Estimated by a model fitted to DFT

1. P63/mmc WB2(0001) on Fm-3m Ni(111): estimated r2SCAN+rVV10 work of separation 5.44 J/m²
2. hexagonal C(0001) on top of rhombohedral CuAlO$_2$(01-12): estimated r2SCAN+rVV10 (remark: this method failed a lab check: work of separation) work of separation 0.36 J/m²